The (0001) surface of HfNb$_3$C$_4$ (space group P$\bar{3}$m1) was studied in ML-DFT-r2SCAN, where its surface energy equals 3.19 J/m².